Within ML-r2SCAN meta-GGA, ZrCu5 on SiGe(110) is found to have an interface energy per unit area of 0.46 J m⁻².
Within ML-r2SCANh, NaLaC₂O₆ in Pmc2₁ is found to have a clamped-ion dielectric permittivity ε(∞) of 2.79.
Within ML-r2SCAN meta-GGA, Zr3Tc2In in P4/mmm is found to have a G-modulus of 65 GPa.
BiSn₂Ag₉Sc₃ in P6₃/mmc was studied in ML-r2SCAN meta-GGA, where its E_form equals -0.20 eV/atom.
InP/Al0.375Ga0.625As0.5P0.5 on GaAs(110) was studied in ML-HSE06 + spin-orbit coupling (remark: this method failed a lab check), where its conduction band discontinuity ΔEc (positive if higher in Al₀.₃₇₅Ga₀.₆₂₅As₀.₅P₀.₅) equals 0.42 eV.
Within ML-r2SCAN+rVV10, amorphous Ni48H52 at 1.626 g/cm³ (remark: a learned potential made the glass) is found to have an E-modulus of 78 GPa.
Within ML-r2SCAN+rVV10, Mo₄SiSe₈ in F4̄3m (evaluated at temperature T = 300 K) is found to have a κ_lat without phonon-isotope scattering of 10.9 W/(m·K).
CoFe₃F₈ in P1 was studied in ML-HSE06 hybrid DFT, where its clamped-ion dielectric permittivity ε(∞) equals 2.36.
IAu₈ in C2/m was studied in ML-r2SCAN+rVV10, where its G-modulus equals 15.0 GPa.
Within ML-r2SCAN+D3, a-As₂₉S₇₁ (remark: a learned potential made the glass) is found to have an energy of formation of -0.01 eV/atom.
Within ML-r2SCAN meta-GGA, the (001) surface of PtCdIn2 in C2 is found to have a workfunction of 4.14 eV.
Within ML-r2SCAN+rVV10, the (01-1) surface of C12H6N2S3 in P-1 (from the bulk band edges) is found to have a valence band maximum below the vacuum level of 5.10 eV.
Within ML-r2SCAN+rVV10 with HSE06 band edges, tellurium trioxide (011̄2) on a hafnium oxide (001) (Pbca) substrate, fit 3 is found to have a valence band discontinuity ΔEv (positive if higher in TeO₃) of -0.76 eV.
a CuPd(110)/lithium niobate-structured lithium tantalate (112̄0) stack was studied in ML-r2SCAN+rVV10 with HSE06 band edges, where its Schottky barrier Φn equals 1.70 eV.
Within ML-r2SCAN meta-GGA, CaMgSi₂Ni₂O₈ in Pnma is found to have an effective hole mass of 6.7 m₀.
K₂PO₃F in P1̄ was studied in ML-r2SCAN meta-GGA, where its effective hole mass equals 14.8 m₀.
In₀.₂₅Al₀.₁₂₅Ga₀.₆₂₅N/Al₀.₂₅Ga₀.₇₅N, (0001) orientation, at the in-plane lattice constant of Al₀.₁₂₅Ga₀.₈₇₅N was studied in ML-HSE06 + spin-orbit coupling (remark: this method failed a lab check), where its conduction band discontinuity ΔEc (positive if higher in Al₀.₂₅Ga₀.₇₅N) equals 0.82 eV.
A (101)-oriented surface of BaHfTcGePt₄ in I4/mmm was studied in ML-r2SCAN meta-GGA, where its workfunction equals 3.21 eV.
Zn migration by the vacancy mechanism in ZnSiN2 in Pna21 (charge: 2, path: the easiest) was studied in ML-r2SCAN on a learned potential's paths, where its barrier height for migration equals 0.83 eV.
Within ML-r2SCAN+rVV10, amorphous Zr₁₇.₉La₇.₄Ta₆.₄Al₂O₆₆.₂ (remark: a learned potential made the glass) is found to have a density of 6.16 g/cm^3.
Within ML-r2SCAN+rVV10 with HSE06 band edges, an osmium(0001)/monoclinic tungsten trioxide-structured tungsten trioxide (001) stack is found to have a Schottky barrier Φn of 0.26 eV.
Within ML-r2SCAN+rVV10 with HSE06 band edges, a H interstitial in C₃₀H₂₈O₄S₄ in P1̄ (remark: further charges may be stable) is found to have a (1+/0) defect level above the top of the valence band of 1.16 eV.
Within ML-r2SCAN meta-GGA, the (10-11) surface of Ti3Ge8 in R-3 is found to have a r2SCAN-calculated hydrogen adsorption energy ΔE_H of -0.06 eV.
Within ML-r2SCAN meta-GGA, GdCa₂SbO₆ in P2₁/c is found to have an electron band mass of 0.79 m₀.
TaZr₂InO₈ in P2 was studied in ML-HSE06 hybrid DFT, where its predicted band gap equals 5.36 eV.
Within ML-r2SCAN meta-GGA, IrTa₅Co₆ in P1̄ is found to have a plasma frequency of 2.18 eV.
A (112)-oriented surface of AgZrSrSb₂ in P4/nmm was studied in ML-r2SCAN meta-GGA, where its r²SCAN adsorption energy of OOH equals 1.86 eV.
Within ML-r2SCAN meta-GGA, InRbCs₂F₆ in Fm3̄m is found to have an electron band mass of 0.51 m₀.
Within ML-HSE06 hybrid DFT, Ti on Al's site in BaAl2(P2O7)2 in P-1 (remark: further charges may be stable) is found to have a (0/1-) defect level above the top of the valence band of 6.28 eV.
Within ML-HSE06 + spin-orbit coupling, gallium phosphide/AlAs₀.₅₆₂₅P₀.₄₃₇₅, (110) orientation, at the in-plane lattice constant of InSb (remark: this method failed a lab check) is found to have a conduction band discontinuity ΔEc (positive if higher in AlAs₀.₅₆₂₅P₀.₄₃₇₅) of 0.47 eV.
Within ML-r2SCAN meta-GGA, Rb2SnF8 in C2/m is found to have a clamped-ion dielectric permittivity ε(∞) of 1.95.
Hf₂N₂S(011̄1) covered by Si₂CN₄(100) was studied in ML-r2SCAN+rVV10 (remark: this method failed a lab check), where its ideal work of separation equals 1.49 J m⁻².